Learned estimates of DFT results for known or invented materials.

| formula | space group | system | functional | remark | result |
|---|---|---|---|---|---|
| AuNd3O6 | P-1 | - | ML-r2SCANh | without LO-TO splitting | highest optical phonon frequency at Γ 635 cm⁻¹ |
| Ga0.41Si0.32Mg0.27Ox glass | - | - | ML-r2SCAN+rVV10 | a learned potential made the glass | mass per unit volume 3.7 g/cm^3 |
| magnesium heptaboride | Imma | interstitial tin | an ML model of the study of a defect (r2SCAN, against HSE06's band edges) | further charges may be stable | ΔE_f of the defect at midgap under optimal growth conditions for its formation 5.2 eV |
| VIrBe4 | F-43m | (100) surface | ML-r2SCAN | - | workfunction 4.4 eV |
| CdCl6Cs2Zn | Fm-3m | - | ML-r2SCAN+rVV10 | - | m_h 1.1 m_e |
| K3O7Si2Y | P63/mcm | - | ML-r2SCAN | - | predicted electronic band gap 4.3 eV |
| Os2Pt4Si2Y3Zr2 | P4/nmm | - | ML-r2SCAN | - | formation energy -1.1 eV/atom |
| BeInAlSiP4 | I-4 | (100) surface | ML-r2SCAN | - | surface energy per unit area 1.1 J/m² |
| rhombohedral SmSI(0001)/cubic zinc telluride (110) interface | - | - | ML-r2SCAN+rVV10 with HSE06 band edges | 4f levels left out | valence band offset ΔE_v (positive if lower in ZnTe) -1.3 eV |
| Tl2UTe2O8 | P-1 | (010) surface | ML-r2SCAN+rVV10 | - | surface energy per unit area 0.3 J/m² |
| BeHgSe2 | I-42d | - | an ML model of an optimally tuned hybrid with spin-orbit coupling | - | predicted electronic band gap 2.0 eV |
| Y–As–Te glass (18 at.% Y, 52 at.% As and 30 at.% Te) | - | - | ML-r2SCAN with HSE06's shift | a learned potential made the glass; this method failed a lab check | predicted Tauc gap 1.1 eV |
| non-crystalline Co–Cr–Zr–B (53 at.% Co, 26 at.% Cr, 12 at.% Zr and 9 at.% B) | - | - | ML-r2SCAN | a learned potential made the glass; the modulus is about 15% above a fully relaxed glass's | tensile modulus 133 GPa |
| CuHfHgNaO4 (010) | P2/c | from the bulk band edges | ML-HSE06 | - | VBM depth below vacuum 5.7 eV |
| Cs3W2N5 | I41 | - | ML-r2SCAN | - | B_0 34 GPa |
| Ca3Pa2Se8 | C2/m | neutral selenium vacancy defect, Se-rich | ML-r2SCAN+rVV10 | - | formation energy E_f 3.2 eV |
| Ca2MnO4 | I41/acd | (110) surface, from the bulk band edges | ML-HSE06 | - | VBM depth below vacuum 6.3 eV |
| BeMn3Te4 | P-43m | neutral tellurium vacancy defect, Te-rich | ML-r2SCAN+rVV10 | - | formation energy E_f 3.7 eV |
| Ta2V4W3Au3C5 | P-6m2 | (10-13) surface | ML-r2SCAN | - | surface energy per unit area 2.3 J/m² |
| Al2F2GeO4 | Pnma | nitrogen replacing oxygen | ML-r2SCAN with HSE06 band edges | further charges may be stable | (0/+) charge transition level above the VBM 1.1 eV |
| scandium borate | R-3c | silicon replacing boron | ML-DD-RSH-CAM | further charges may be stable | (-/0) charge transition level above the VBM 6.4 eV |
| Na–As–Te–Se glass (10 at.% Na, 11 at.% As, 68 at.% Te and 11 at.% Se) | - | - | ML-r2SCAN with HSE06's shift | a learned potential made the glass; this method failed a lab check | predicted Tauc gap 0.6 eV |
| HfLu3N4 | Cmmm | neutral nitrogen vacancy defect, N-rich | ML-r2SCAN | - | formation energy E_f 4.6 eV |
| Hf-Sc-Zr-O-N glass (cation ratio Hf:Sc:Zr = 85:10:5, N/(N+O) = 0.23) | - | - | ML-r2SCAN+rVV10 | a learned potential made the glass | mass per unit volume 9.1 g/cm^3 |
| Ag2InZr | Fm-3m | - | ML-r2SCAN | without LO-TO splitting | highest optical phonon frequency at Γ 160 cm⁻¹ |
| FGeO4Sb (100) | Pnma | from the bulk band edges | ML-HSE06 | - | VBM depth below vacuum 10.4 eV |
| MgO8Zn7 | Cm | lithium replacing zinc, in the growth that favours it most | ML-r2SCAN with HSE06 band edges | further charges may be stable | defect formation enthalpy with the Fermi energy at midgap 0.8 eV |
| CoO6Sc3 | Cmc21 | at 300 K | ML-r2SCAN | - | isotope-pure lattice thermal conductivity (LTC) 4 W m⁻¹ K⁻¹ |
| Ca2MgNSb | P21/c | - | ML-r2SCAN and r2SCAN+rVV10 | - | low-frequency dielectric constant 18 |
| 2L-CoAl2Se4 | - | - | ML-r2SCAN+rVV10 | this method failed a lab check | interfacial work of separation 0.26 J/m² |
| β-Al0.25In0.25Ga1.5O3/β-Ga1.75In0.25O3 heterojunction grown on β-Al1.5In0.25Ga0.25O3(010) | - | - | an ML model of a dielectric-dependent hybrid+SOC | this method failed a lab check | conduction band offset ΔE_c (positive if lower in β-Al0.25In0.25Ga1.5O3) -0.2 eV |
| Si-Ti-Al-O-N glass (cation ratio Si:Ti:Al = 63:19:18, N/(N+O) = 0.41) | - | - | ML-r2SCAN with HSE06's shift | a learned potential made the glass; this method failed a lab check | predicted Tauc gap 3.6 eV |